Neural-network predictions (not simulated directly)

When antimony at the tellurium position (Sb_Te) in monoclinic In3BiTe6 (space group P21/m) is calculated with ML-DD-RSH-CAM (remark: further charges may be stable), the trap level Et − Ev (0/-) is 0.0 eV.

We ran ML-r2SCAN+rVV10 on the orthorhombic Ga2BaSe2S2(011) surface (space group Fddd) and found that its γ_surf is 0.4 J/m^2.

When SiPd2 (space group Immm) is calculated with ML-DFT (r2SCAN), the plasma frequency is 5.3 eV.

We ran ML-r2SCAN with HSE06 band edges on Fe on Si's site in Li4Ca2MgSi2N6 (space group C2/m) (remark: further charges may be stable) and found that its trap level Et − Ev (0/-) is 2.0 eV.

We ran ML-r2SCAN+rVV10 with HSE06 band edges on CaMg2N2(10-11) grown on CuGaS2(101), coincidence cell 2 and found that its ΔEv (film relative to the substrate) is 0.6 eV.

We ran ML-DFT (r2SCAN) on the Mg3Sc/a-SiO2 interface (remark: a learned potential made the glass; this method failed a lab check) and found that its effective work function of the metal on the dielectric is 3.3 eV.

When the orthorhombic Mn2Ni3CaDy(001) surface (space group Pmma) is calculated with ML-DFT (r2SCAN), the ΔE_CO* (r2SCAN) is -2.0 eV.

When orthorhombic Rh2Pt3Cu5Zn10Sr5 (space group Pmc21) is calculated with ML-DFT (r2SCAN), the predicted bandgap is 0.0 eV.

When non-crystalline Ge0.45As0.28Te0.23Se0.04 is calculated with an ML model of a learned potential, the mass per unit volume is 5.1 g cm⁻³.

We ran ML-DFT (r2SCAN) on tetragonal Ta3Si2TcGe2Ir4 (space group P-4m2) and found that its ΔHf is -0.7 eV atom⁻¹.

We ran ML-DFT (r2SCAN) on the orthorhombic AlGaO3(100) surface (space group Pnma) and found that its ionization potential (IP) is 7.2 eV.

We ran ML-DFT (r2SCAN) on cubic RhCoZrMg (space group F-43m) and found that its plasma frequency is 3.2 eV.

We ran ML-DFT (r2SCAN) on the (001) surface of Ti4V3SbO18 (space group P21) and found that its γ_surf is 0.7 J/m^2.

We ran ML-DFT (r2SCAN) on a dilute Ba solute in hexagonal Ni (space group P63/mmc) and found that its solution enthalpy referenced to the pure solute element is 4.8 eV.

When the tetragonal Ni8Sc5B6C7(001) surface (space group I4/mmm) is calculated with ML-DFT (r2SCAN), the r²SCAN ΔE_ads(S) is -1.3 eV.

When ZrGa2 on InAlP2(001) is calculated with ML-DFT (r2SCAN), the areal energy density of the interface is 0.3 J/m^2.

When orthorhombic AgNd2KO4 (space group Cmcm) is calculated with ML-r2SCAN+rVV10, without spin-orbit coupling, over all directions, the electron band mass is 0.9 m_e.

We ran ML-hybrid DFT (HSE06) on orthorhombic ZnSr2TeO6 (space group Pmc21) (remark: without LO-TO splitting) and found that its top zone-centre optical mode is 759 1/cm.

We ran ML-r2SCAN+rVV10 with HSE06 band edges on the Ti3C2Cl2/BiOI monolayer contact (remark: this method failed a lab check) and found that its barrier height ΦBn is -0.1 eV.

When Ag alloyed with Tl (T = 800 K) is calculated with ML-DFT (r2SCAN), the GB segregation free energy is -0.2 eV.

When F on Mn's site in TaMnCoAl (space group F-43m) is calculated with ML-hybrid DFT (HSE06) (remark: further charges may be stable), the trap level Et − Ev (0/-) is 1.0 eV.

We ran ML-DFT (r2SCAN) on cubic Y4Ta16Rh3Ru (space group P-43m) and found that its Drude plasma frequency calculated with r2SCAN is 2.6 eV.

When a vacant scandium site (Vac_Sc) in monoclinic ScSr2SbO6 (space group P21/c) (in the growth limit that most favours this defect) is calculated with ML-r2SCAN with HSE06 band edges (remark: further charges may be stable), the formation energy ΔEf with the Fermi level at the center of the bandgap is 0.7 eV.

When lutetium at the silver position (Lu_Ag) in monoclinic Al2AgAsSe2 (space group P21) (in the growth limit that most favours this defect) is calculated with ML-r2SCAN+rVV10 with HSE06 band edges (remark: further charges may be stable), the formation energy ΔEf with the Fermi level at the center of the bandgap is 2.2 eV.